Approximate values: calculated results with some random noise added.

For a system consisting of an As(N)-F(N) pair in wurtzite gallium nitride (P63mc), the approximate DFT-HSE06 metastable transition level above valence band (+2/+1) is 2.06 eV.
Checked the approximate DFT-HSE06 segregation energy (from the interior of In0.5Al0.5As) for Zn replacing Al, Ga or In at the interface of In0.5Al0.5As grown on (001) In0.5Ga0.5As (areal density 1.44 × 10¹⁴ cm⁻²) and got -0.1 eV.
Within the approximate dielectric-dependent hybrid + spin-orbit coupling approximation, the electron barrier from the first layer into the second for the LaLuO3–KNbO3 heterointerface (substrate: SrZr0.75Hf0.25O3(001)) (remark: this method failed a lab check: barrier for electrons) takes the value about -3.91 eV.
Modelling a (10-11) grain boundary in Ru with Cl for its tight atom with approximate DFT-r2SCAN, one finds that the segregation energy per defect is -1.84 eV.
If approximate DFT-r2SCAN is used for a-HfSiO4 with a Tl3Ti metal gate (remark: a learned potential made the glass), the resulting unrelaxed work of separation is 0.16 J/m².
For the segregation energy (from the interior of Si0.5Ge0.5) for an interstitial Br atom at the Si0.5Ge0.5-on-Si(111) interface (areal density 1.95 × 10¹⁴ cm⁻²) (remark: another sort of site lies lower; the alloy is an ordered stand-in), the approximate DFT-r2SCAN value is -0.02 eV.
For the binding energy (positive if they attract) (between neutral defects) of an Ag(Zn)-v(Zn) pair in wurtzite zinc oxide, approximate DFT-HSE06 yields 0.3 eV.
The free energy of segregation to grain boundaries obtained with approximate DFT-r2SCAN for Tl-doped Mo at 400 K is about -1.35 eV.
In the case of a F(O)-Zr(Hf) pair in o-hafnium oxide (Pca21), the metastable transition level above valence band (-1/-2) from approximate DFT-r2SCAN is about 4.19 eV.
When a v(Ge)-H(i) pair in alpha-quartz germanium dioxide (P3121) (remark: v_Ge–H_i can rearrange into a lower defect) is treated with approximate DFT-HSE06, the transition level below conduction band (0/-1) is 2.25 eV.
Checked the approximate DFT-r2SCAN unrelaxed work of separation for a-SiO2 with a Ni3Y metal gate (remark: a learned potential made the glass) and got 1.80 J/m².
The short answer is that the approximate DFT-r2SCAN energy relative to the main interface site (in place of As, in the seventh atomic layer of GaAs) for the AlAs/GaAs(001) heterojunction with an interfacial P_As defect (areal density 1.56 × 10¹⁴ cm⁻²) is about 0.10 eV.
Turning to a N(O)-v(Mg) pair in rocksalt magnesium oxide (remark: N_O–v_Mg can rearrange into a lower defect), the approximate DFT-HSE06 transition level below conduction band (-1/-2) amounts to 4.42 eV.
For an As(N)-F(i) pair in hexagonal gallium nitride (remark: the host may rearrange around As_N–F_i(+1); As_N–F_i can rearrange into a lower defect; the host may rearrange around As_N–F_i(+3)), the approximate DFT-HSE06 transition level below conduction band (+3/+1) is 2.7 eV.
The segregation energy per defect that approximate r2SCAN (VASP, on a learned potential's structure, mesh ang: 32) assigns to the Rh Σ11(113) grain boundary with Si at interstitial site 1 is -0.86 eV.
